Estimates, from a fitted model

# ML-estimated atomic volume [Å³]; ML-estimated highest Raman-active frequency [cm⁻¹]; ML-estimated coefficient of thermal expansion [10⁻⁶/K]; ML-estimated enthalpy of formation from the elements [eV/atom]; ML-estimated thermal conductivity [W/(m K)]
Y0.9Eu0.1PO4 12.11 1100 5.6 -3.40 7.0
TlMnH6N2Cl3S 15.41 2300 24.2 -0.69 0.90
CsSn0.87Ge0.13Br3 38.3 140 28.3 -1.35 0.456
Na3Li3Bi2F12 13.03 510 27.4 -2.74 1.05
Tb6B2C3Br3 19.15 830 12.0 -1.17 10.6
CsPtP2O7F 15.17 1200 15.8 -2.06 2.50
Er0.96Ca0.04MnO3 (Pnma) 11.41 640 8.9 -3.05 2.88
Ca2TeF2 20.7 320 19.9 -3.23 3.11
MgZrAg2Sb2 21.9 230 16.1 -0.41 1.10
NaTbCr2O8 13.78 940 11.8 -2.32 3.47
W2SrSe2O11 14.69 990 13.7 -1.91 1.54
BeSb2Yb2 25.1 400 14.2 -0.83 1.59
Ba3Sc2Cu2Se2O5 17.36 570 12.9 -2.66 1.93
NaYCoWO6 11.55 820 11.7 -2.52 2.45
RbBeCu0.1Fe0.9O4 14.73 1000 15.8 -1.88 2.56
Bi6Br3O7F 18.67 580 18.8 -1.39 0.81
Ba2SmAlS5 26.1 470 13.6 -2.18 0.90
MnAs3H4O6N 11.78 1900 16.4 -1.12 1.54
Rb2GaSiSbO7 14.70 990 13.1 -2.33 1.84
Zr0.4Ti0.6 (P6/mmm) 19.72 220 7.8 -0.06 17.3
TaI3 (Pmmn) 34.4 220 23.4 -0.55 1.23
RbGaO2 (R-3m) 16.45 730 13.8 -2.12 3.86
Ba2Mn2NiAs2O2 19.12 410 14.8 -1.53 2.17
Tb2Mn3Si2 18.11 340 12.6 -0.57 3.44
Rb4TeBr8 37.3 190 40.4 -1.40 0.343
SnSb2O6 13.03 730 7.0 -1.64 6.3
NdAsS 22.2 280 12.3 -1.74 2.26
Cu3B2Se6O18 13.09 1100 15.0 -1.16 2.58
Li2SiZnO4 10.25 910 11.4 -2.63 6.1
Rb2MnH2O3F4 14.81 1900 29.3 -1.93 0.98
GdInMg2Te5 30.9 240 12.6 -1.01 0.92
CaGe2B2O8 10.99 1100 8.1 -2.53 3.71